Surrogate-model predictions

According to ML-HSE06, the Mg_Si substitutional defect adjacent to Mn at an interstitial site in 4H-SiC (P63mc) (remark: shallow levels aren't counted) has a transition level above valence band (+1/0) of 1.27 eV.
At the estimated HSE06 level, the 1NN complex of Sn at a site normally held by Sc with Zr at a site normally held by Sc in bixbyite Sc2O3 shows an energy gain upon Sn_Sc(+1) + Zr_Sc(+1) → Sn_Sc–Zr_Sc(+2) of -0.19 eV.
According to ML-estimated HSE06, a B vacancy beside an Ag atom occupying a B site in zinc-blende BAs (remark: shallow levels aren't counted) has a transition level above valence band (0/-1) of 0.8 eV.
According to estimated HSE06, a Na atom at an interstitial site beside a N atom at an interstitial site in silicon has a neutral complex dissociation energy of 1.48 eV.